Rough figures, taken from calculations and perturbed at random

According to approximate HSE06, the 1NN complex of Si at a site normally held by C with an interstitial C atom in 4H-SiC (remark: Si_C–C_i(+2) has rearranged away from the named sites) has a +2/0 thermodynamic level (from VBM) of 2.07 eV.

At the approximate HSE06 level, Ga on Al's site next to a vacancy of Al in θ-Al2O3 (space group C2/m) (remark: Ga_Al–v_Al(-3) may not be converged; v_Al(-3) may not be converged) shows a stabilization energy of the pair in Ga_Al(0) + v_Al(-3) → Ga_Al–v_Al(-3) of 0.03 eV.

At the approximate HSE06 level, the Al_Zr-Si_Zr complex in monoclinic ZrO2 (space group P21/c) (remark: the host may rearrange around Al_Zr–Si_Zr(+2); the host may rearrange around Al_Zr(+1)) shows an association energy for Al_Zr(+1) + Si_Zr(+1) → Al_Zr–Si_Zr(+2) of 0.56 eV.

At the approximate HSE06 level, N at an O site beside N at an O site in ferroelectric orthorhombic HfO2 shows a location of ε(+3/+2) above the valence band edge of 2.05 eV.

According to approximate HSE06, the Sn-on-C substitution directly beside a vacancy on the C sublattice in diamond has a binding energy (positive if they attract) (Sn_C(0) + v_C(-1) → Sn_C–v_C(-1)) of 9.51 eV.

According to approximate HSE06, the 1NN complex of the V_Se defect with Cl on the Se sublattice in zinc-blende ZnSe (space group F-43m) (remark: the host may rearrange around Cl_Se–v_Se(+1); the host may rearrange around Cl_Se–v_Se(-1)) has a +1/-1 ionization level above the VBM of 1.42 eV.

At the approximate r2SCAN level, interstitially diffusing Ar in the 0 charge state in YOF (rhombohedral) shows a migration barrier (within the (0 0 1) plane) of 0.73 eV.

At the approximate HSE06 level, Be on Ga's site next to P on N's site in wurtzite GaN (space group P63mc) (remark: Be_Ga–P_N(+5) can rearrange into a lower defect; Be_Ga–P_N(+5) has rearranged away from the named sites; Be_Ga–P_N(+5) may not be converged; Be_Ga–P_N can rearrange into a lower defect) shows a ε(+5/+1) above the valence band maximum of 0.61 eV.

At the approximate HSE06 level, a complex of nitrogen in place of one selenium atom and a vacancy on the selenium site in bulk 2H-WSe2 shows a ε(0/-1) referenced to the valence band edge of 1 eV.

At the approximate HSE06 level, interstitial manganese diffusion in Si (space group Fd-3m) (diamond-cubic, charge 0, unpaired electrons: 3) (remark: The lowest form's or the saddle's largest moves, in the smaller cell and then in HSE06, add up to over 0.8 Å, so HSE06's value is less sure) shows a kinetic barrier to long-range diffusion (in all three dimensions) of 0.78 eV.

At the approximate HSE06 level, Al on Si's site next to C on Si's site in β-Si3N4 (remark: the host may rearrange around Al_Si–C_Si(+1)) shows an energy lowering upon pairing, Al_Si(0) + C_Si(+1) → Al_Si–C_Si(+1) of 0.62 eV.

At the approximate HSE06 level, a V_F vacancy next to a H_i interstitial in fluorite CaF2 shows a binding energy (positive if they attract) (Fermi level at the host's own trapped hole's level) of -0.22 eV.

At the approximate HSE06 level, S at a N site next to a missing Al atom in wurtzite AlN (space group P63mc) (remark: S_N–v_Al can rearrange into a lower defect; v_Al can rearrange into a lower defect) shows a fixed-charge binding energy for S_N(+1) + v_Al(0) → S_N–v_Al(+1) of 1.76 eV.

At the approximate HSE06 level, N substituting for O next to N in place of one O atom in alpha-quartz SiO2 (remark: the host may rearrange around N_O–N_O(0); N_O–N_O(0) may not be converged) shows a transition level below conduction band (+1/0) of 5.75 eV.

According to approximate HSE06, the Ag_Zn-Sn_Zn complex in B4 ZnO has a neutral-state association energy of 2.05 eV.

According to approximate HSE06, Y at a site normally held by Zr immediately neighbouring Al on the Si sublattice in ZrSiO4 (space group I41/amd) has a 0/-1 charge-state transition energy above the VBM of 0.89 eV.

According to approximate r2SCAN, Au_i in the -1 charge state in orthorhombic Si2N2O has a migration barrier (along [0 0 1]) of 0.42 eV.

According to approximate HSE06, N on B's site next to O on N's site in h-BN (space group P63/mmc) (remark: some electrons of N_B–O_N(-2) may be the host's own; the host may rearrange around N_B(-1)) has a binding energy (positive if they attract) (N_B(-1) + O_N(-1) → N_B–O_N(-2)) of 4.8 eV.

At the approximate HSE06 level, the V_O-V_O pair in hafnon, HfSiO4 shows a binding energy of the complex formed via v_O(-2) + v_O(-2) → v_O–v_O(-4) of -0.24 eV.

At the approximate HSE06 level, the O interstitial next to the O_i defect in monoclinic Ga2O3 shows a stabilization energy of the pair in O_i(-2) + O_i(0) → O_i–O_i(-2) of 0.92 eV.

At the approximate HSE06 level, N on the O site in hexagonal La2O3 (space group P-3m1) (remark: the host may rearrange around N_O(+5); N_O(+5) may not be converged; N_O(+4) may not be converged) shows a transition level above valence band (+5/+4) of 1.5 eV.

At the approximate HSE06 level, arsenic on the boron site next to interstitial hydrogen in cubic BAs (space group F-43m) shows a binding energy (Fermi level at mid-gap) of 1.87 eV.

According to approximate HSE06, Ge on the In site beside a C_O substitution in bixbyite In2O3 has a binding energy (positive if they attract) (Fermi level at the conduction band's bottom) of 0.96 eV.

At the approximate HSE06 level, Al replacing a Ge atom paired with Ga at a Ge site in rutile GeO2 shows a complex binding energy with E_F at the conduction band's bottom of -0.27 eV.